A fitted model's guesses:

According to ML-HSE06 hybrid DFT, Ce2UN2Se2 [C2/m] has a predicted band gap of 0.92 eV.
According to ML-r2SCAN meta-GGA, ScNbC₂ [P3m1, no. 156] has a formation energy of -0.62 eV per atom.
According to ML-r2SCAN+rVV10, glassy Hf₀.₉₄Na₀.₀₆O₁.₉₁ (remark: a learned potential made the glass) has a ρ of 9.25 g cm⁻³.
At the ML-r2SCAN meta-GGA level, MgZr₃Ti₂Zn₂ [P6₃/mcm, no. 193] shows a modulus of rigidity (G) of 46.4 GPa.
According to ML-r2SCAN meta-GGA, amorphous Si75Al17Ti8 oxide (remark: a learned potential made the glass) has an energy of formation (E_form) of -2.95 eV per atom.
According to ML-r2SCAN+rVV10, glassy Si₀.₄₇C₀.₅₃ (density 2.836 g/cm³) (remark: a learned potential made the glass) has a formation energy relative to the pure elements of 0.22 eV per atom.
According to ML-r2SCAN meta-GGA, Ag in dilute solid solution in face-centered cubic Pt has a solution energy referenced to the solute's elemental chemical potential of 0.06 eV.
According to ML-r2SCAN meta-GGA, Sc5Pd4Al6 [Immm] has an orientation-averaged linear expansion coefficient α(300 K) of 11.5 ×10⁻⁶ K⁻¹.
At the ML-r2SCAN meta-GGA level, Pt₅B₂ [C2/m, no. 12] shows a bulk resistivity at room temperature of 15.9 μΩ cm.
At the ML-r2SCAN meta-GGA level, Nd3Co12SiB4As9 [P42/mnm] shows a bulk modulus B_0 of 164 GPa.
At the ML-r2SCAN meta-GGA level, Re₃Os deposited on amorphous ZrO₂ (remark: a learned potential made the glass) shows a W_sep (unrelaxed) of 2.72 J m⁻².
At the ML model of the study of adsorption in HSE06+D4 (starting from r2SCAN's structures) level, Pt₈PO₇(001) [Cm, no. 8] shows a HSE06+D4 adsorption energy of hydrogen of -1.25 eV.
According to ML-r2SCAN with HSE06 band edges, Si_{Ga} in CuGaSeS [I2₁2₁2₁, no. 24] (remark: further charges may be stable) has a (+1/0) defect level above the top of the valence band of 1.73 eV.
At the ML-r2SCAN meta-GGA level, TiGa₂ [Cmmm, no. 65] shows a ħω_p (r²SCAN) of 3.90 eV.
According to ML-r2SCAN meta-GGA, V₄C₃H(011̄5) [R3̄m, no. 166] has a surface energy γ of 1.97 J m⁻².
At the ML-DD-r2SCANH with spin-orbit coupling level, MgAlO(BO3) [Cc] shows a predicted band gap of 8.97 eV.
At the ML-r2SCAN with hybrid band edges level, amorphous Sn₀.₇Ti₀.₃O₂ in contact with GaN (remark: a learned potential made the glass; this method failed a lab check) shows a conduction-edge offset (Sn₀.₇Ti₀.₃O₂ relative to GaN) of -0.33 eV.
At the ML-r2SCAN meta-GGA level, crystalline HfTaN₂ deposited on amorphous HfO₂, with 7 interfacial O atoms per nm² (remark: a learned potential made the glass; this method failed a lab check) shows an effective work function of 4.39 eV.
According to ML-r2SCAN meta-GGA, Ag₂CaSn₂Te₄ [R3̄m, no. 166] has an electronic part of the relative permittivity (ε_el) of 16.6.
At the ML-HSE06 + spin-orbit coupling level, an AlAsSb (Sb fraction 0.875)/ZnSeTe (Te fraction 0.125) heterostructure on MgTe(001) (remark: this method failed a lab check) shows a conduction band offset E_c(ZnSe₀.₈₇₅Te₀.₁₂₅) − E_c(AlAs₀.₁₂₅Sb₀.₈₇₅) of -0.81 eV.
According to ML-r2SCAN+rVV10 with HSE06 band edges, 1L-SnS₂ on a ZrSiS electrode (remark: this method failed a lab check) has an n-type SBH of 0.26 eV.
According to ML-r2SCAN meta-GGA, IrSeO₅(110) [C2/c, no. 15] (from the bulk band edges) has a valence band maximum below the vacuum level of 7.95 eV.
At the ML-r2SCAN meta-GGA level, La₆Ge₂SiS₃ [C2/m, no. 12] shows a plasma frequency of 1.52 eV.
According to ML-r2SCAN+rVV10 with HSE06 band edges, Fm-3m CdF2(110) on F-43m GaP(100) has a valence band offset E_v(CdF₂) − E_v(GaP) of -4.47 eV.
At the ML-r2SCAN meta-GGA level, Mn₅Ga₇ [Pmm2, no. 25] shows a predicted band gap of 0.00 eV.
At the ML-r2SCAN meta-GGA level, Mg₂Ga₂O₃ [P6₃/mmc, no. 194] shows a plasma frequency of 3.76 eV.
According to ML-r2SCAN+rVV10 with HSE06 band edges, monolayer MoS2 on Rh(100) (remark: this method failed a lab check) has an n-type SBH of 0.89 eV.
At the ML model of the study of adsorption in HSE06+D4 (starting from r2SCAN's structures) level, ordered InAs₀.₈₇₅P₀.₁₂₅(100) [F4̄3m, no. 216] shows a HSE06-D4 adsorption energy of CO of -0.26 eV.
At the ML-r2SCAN meta-GGA level, Sr₂CuAu₃P₄ [P4̄m2, no. 115] shows a modulus of rigidity (G) of 28.9 GPa.
According to ML-r2SCAN meta-GGA, CaYbTi₂GaSi₅N₁₂ [P2₁, no. 4] has a conduction-band effective mass of 20.4 m_0.
At the ML-HSE06 hybrid DFT level, ordered Ca₀.₂₅Sr₀.₇₅S [P4/mmm, no. 123] shows a predicted band gap of 3.43 eV.
According to ML-r2SCAN0, Ge19Sb4F4 [P-43n] has a predicted band gap of 1.77 eV.